These calculated values have been blurred a little, so none is exact

Crystal; Space group; System; Theory; Remark; Result
monoclinic HfO2; -; interstitial O paired with interstitial O; approximate HSE06; O_i–O_i(-4) may not be converged; binding energy associated with O_i(-2) + O_i(-2) → O_i–O_i(-4) -0.61 eV
cubic BAs; F-43m; B vacancy; approximate HSE06; -; transition level above valence band (-2/-3) 1.62 eV
4H-SiC; -; Mg_Si substitutional defect directly beside one P atom in place of a host Si atom; approximate HSE06; -; distance of the +1/0 level below the conduction band 2.7 eV
HfSiO4; I41/amd; interstitial Ru diffusion, zircon-type, charge +2; approximate r2SCAN; "At the highest saddle the closed shell isn't the lowest electronic state; If the spin changes on the way, to 2 unpaired electrons, the barrier in r2SCAN could be as low as 1.84 eV; If the spin changes on the way, to 2 unpaired electrons, the barrier in HSE06 could be as low as 1.96 eV"; long-range migration barrier (along [0 0 1]) 2.57 eV
bulk 2H-MoS2; -; one Cl atom in place of a host S atom next to interstitial H; approximate HSE06; -; energy of the +2/0 transition above the valence band top 0.54 eV
anatase TiO2; -; V_Ti defect as a nearest neighbour of the Nb_Ti substitutional defect; approximate HSE06; the host may rearrange around Nb_Ti–v_Ti(+1); CBM-referenced depth of ε(+1/-3) 1.99 eV
InP; F-43m; Cl atom at an interstitial site carrying total charge -1, zinc-blende; approximate HSE06; -; energy barrier for diffusion (excluding formation) (in all three dimensions) 0.44 eV
GeO2; P3121; C interstitial with charge +4, α-quartz; approximate r2SCAN; "r2SCAN's barrier changed by +0.40 eV from the smaller supercell to the larger, so it may not be converged in the cell's size; In r2SCAN a form with the displaced host atom further from the guest, or the host further rearranged, lies up to 0.3 eV below the lowest compact form"; migration barrier (in all three dimensions) 1.6 eV
GaP; F-43m; Si interstitial in charge state +2, zinc-blende; approximate HSE06; -; migration barrier (in all three dimensions) 1.46 eV
WS2; -; interstitial Li atom carrying total charge +1, bulk 2H; approximate r2SCAN; -; activation energy for migration (within the (0 0 1) plane) 0.26 eV
silicon; -; +2 state of Ca on interstitial sites; approximate r2SCAN; -; long-range migration barrier (in all three dimensions) 1.55 eV
zinc-blende GaAs; -; complex of substitutional Be on the Ga sublattice and Ga at an As site; approximate HSE06; -; binding energy when E_F lies at mid-gap 0.08 eV
wurtzite AlN; -; Ca on the Al sublattice and the Ca_Al substitutional defect on neighbouring sites; approximate HSE06; -; ε(+1/0) above the valence band maximum 0.59 eV
m-ZrO2; -; Si on Zr's site next to Y on Zr's site; approximate HSE06; the host may rearrange around Si_Zr–Y_Zr(+1); ε(+1/0) referenced to the valence band edge 0.21 eV
β-Ga2O3; -; nearest-neighbor pair of C in place of one O atom and an Al atom occupying a Ga site; approximate HSE06; -; charge-neutral pair binding energy -0.51 eV
sphalerite (ZnS); -; Ag on Zn's site next to a vacancy of S; approximate HSE06; -; binding energy for E_F pinned at the conduction band's bottom 1.27 eV
h-BN; P63/mmc; nearest-neighbour configuration of the B_N substitutional defect and one B atom in place of a host N atom; approximate HSE06; -; complex binding energy for total charge -2 0.59 eV
wurtzite GaN; -; V_Ga defect paired with the C_Ga substitutional defect at nearest-neighbour distance; approximate HSE06; -; transition level above valence band (+1/0) 0.35 eV
bixbyite In2O3; Ia-3; Hf_In-N_O pair; approximate HSE06; -; transition level for +2/+1 relative to the VBM 1.14 eV
rhombohedral LaAlO3; -; Si_Al substitutional defect paired with the V_O defect at nearest-neighbour distance; approximate HSE06; -; transition level above valence band (+3/+2) 3.84 eV
β-Si3N4; -; N vacancy beside a Si_N substitution; approximate HSE06; -; ε(+1/0) referenced to the valence band edge 1.9 eV
diamond-cubic Ge; -; Al_Ge-Li_i complex; approximate HSE06; -; charge-neutral pair binding energy 0.64 eV
ZrSiO4; I41/amd; Al_Si substitutional defect as a nearest neighbour of a vacancy left by a missing O atom; approximate HSE06; -; transition level for +2/+1 relative to the VBM 0.81 eV
wurtzite BeO; -; F_O substitutional defect with the F_O substitutional defect as its nearest neighbour; approximate HSE06; -; position of the 0/-2 level above the VBM 8.35 eV
tetragonal rutile SnO2; -; indium substituting for tin paired with niobium substituting for tin; approximate HSE06; -; binding energy (positive if they attract) (between neutral defects) 3.32 eV
SiO2; P3221; As migration by the interstitial mechanism, α-quartz, charge +1, unpaired electrons: 2; approximate r2SCAN; The lowest form's or the saddle's largest moves, in the smaller cell and then in HSE06, add up to over 0.8 Å, so HSE06's value is less sure; activation energy for migration (along [0 0 1]) 0.29 eV
α-Al2O3; R-3c; one La atom in place of a host Al atom immediately neighbouring Si at a site normally held by Al; approximate HSE06; -; energy gain upon La_Al(0) + Si_Al(-1) → La_Al–Si_Al(-1) 0.18 eV
MgO; -; S atom at an interstitial site carrying total charge +2, rock-salt; approximate r2SCAN; -; migration barrier (within the (1 1 1) plane) 0.49 eV
hexagonal La2O3; P-3m1; N on the O site; approximate HSE06; -; energy of the 0/-1 transition above the valence band top 1.91 eV
cubic Y2O3; Ia-3; single Hf atom replacing Y and the V_O defect on neighbouring sites; approximate HSE06; -; thermodynamic charge transition level (+1/0) from the valence band 4.74 eV
InGaZnO4; P2/m; Sn atom occupying an In site paired with a missing Zn atom, an ordered alloy; approximate HSE06; Sn_In–v_Zn can rearrange into a lower defect; binding energy (positive if they attract) (Fermi level at the conduction band's bottom) 0.48 eV
ZnTe; F-43m; Te-site Se with an adjacent Te vacancy carrying total charge +2, zinc-blende; approximate r2SCAN; -; hopping barrier for long-range diffusion (in all three dimensions) 2.06 eV